Estimated by a model fitted to DFT

Crystal; Method; Remark; Result
R3̄m PdCoO₂(011̄2)/P1̄ Nb₂Se₉(010) stack; estimated r2SCAN+rVV10; this method failed a lab check: work of separation; ideal work of separation (W_sep) 0.94 J/m²
Fm-3m ZrN(100) on R3m MoS2(0001); estimated r2SCAN+rVV10; this method failed a lab check: work of separation; ideal work of separation (W_sep) 1.12 J/m²
P63/mmc Co(0001) on Pn-3m Cu2O(110); estimated r2SCAN+rVV10; this method failed a lab check: work of separation; ideal work of separation (W_sep) 2.23 J/m²
Pm3̄m TiRe(100)/I4/mcm ditantalum silicide (211) stack; estimated r2SCAN+rVV10; -; ideal work of separation (W_sep) 5.6 J/m²
P6₃mc magnesium telluride (112̄0)/R3̄c calcium carbonate (101̄4) stack; estimated r2SCAN+rVV10; -; ideal work of separation (W_sep) 0.42 J/m²
C2/m Nb2Se(001) on Fm-3m LaH2(111); estimated r2SCAN+rVV10; -; ideal work of separation (W_sep) 1.32 J/m²
Fm3̄m terbium arsenide (100)/Pm3̄m scandium trialuminide (100) stack; estimated r2SCAN+rVV10; -; ideal work of separation (W_sep) 1.86 J/m²
ruthenium(0001) on molybdenum monocarbide (101̄1); estimated r2SCAN+rVV10; this method has passed no lab check, and failed one on pairs that react; separation work 4.66 J/m²
P6₃/mmc magnesium(0001)/P6̄2m CaAgAs(101̄0) stack; estimated r2SCAN+rVV10; this method failed a lab check: work of separation; ideal work of separation (W_sep) 1.62 J/m²
I4/mcm dicobalt boride (110)/Fd3̄m bismuth iridate (111) stack; estimated r2SCAN+rVV10; -; ideal work of separation (W_sep) 3.12 J/m²
Fm3̄m copper(110)/Fd3̄m HfMo₂(111) stack; estimated r2SCAN+rVV10; -; ideal work of separation (W_sep) 3.89 J/m²
Pnma nickel monosilicide (001)/I4₁/a calcium tungstate (001) stack; estimated r2SCAN+rVV10; this method failed a lab check: work of separation; ideal work of separation (W_sep) 0.75 J/m²
P63/mmc Zr(0001) on P-3m1 Ni2In3(10-10); estimated r2SCAN+rVV10; -; ideal work of separation (W_sep) 3.32 J/m²
P4₂/mnm iridium oxide (101)/P2₁2₁2₁ barium metasilicate (001) stack; estimated r2SCAN+rVV10; this method failed a lab check: work of separation; ideal work of separation (W_sep) 1.26 J/m²
Fm3̄m rhodium(111)/I4/m Ti₅Se₄(100) stack; estimated r2SCAN+rVV10; -; ideal work of separation (W_sep) 2.41 J/m²
Ir(001) on Sr-ended SrMoO3(001) (cubic perovskite structure); estimated r2SCAN+rVV10; this method has passed no lab check, and failed one on pairs that react; separation work 1.83 J/m²
Fm3̄m nickel disilicide (110)/Fm3̄m lithium antimonide (110) stack; estimated r2SCAN+rVV10; this method failed a lab check: work of separation; ideal work of separation (W_sep) 1.06 J/m²
Pm3̄m HfRu(110)/F4̄3m ScPtSb(110) stack; estimated r2SCAN+rVV10; this method failed a lab check: work of separation; ideal work of separation (W_sep) 3.54 J/m²
lead(111) on N-ended Ti₃AlN(001); estimated r2SCAN+rVV10; this method has passed no lab check, and failed one on pairs that react; separation work 1.41 J/m²
Cmcm zirconium disilicide (010)/Fm3̄m scandium dodecaboride (111) stack; estimated r2SCAN+rVV10; -; ideal work of separation (W_sep) 4.52 J/m²
P6₃/mcm pentatitanium trisilicide (101̄0)/Fm3̄m magnesium silicide (110) stack; estimated r2SCAN+rVV10; this method failed a lab check: work of separation; ideal work of separation (W_sep) 2.46 J/m²
P6/mmm tantalum diboride (101̄2)/Pna2₁ zinc chloride (010) stack; estimated r2SCAN+rVV10; this method failed a lab check: work of separation; ideal work of separation (W_sep) 1.72 J/m²
Cmcm YGe(010)/Pnma YCuS₂(100) stack; estimated r2SCAN+rVV10; this method failed a lab check: work of separation; ideal work of separation (W_sep) 1.11 J/m²
P4/mmm CoPt(100)/P6₃/mmc Mo₂GaC(101̄0) stack; estimated r2SCAN+rVV10; -; ideal work of separation (W_sep) 3.16 J/m²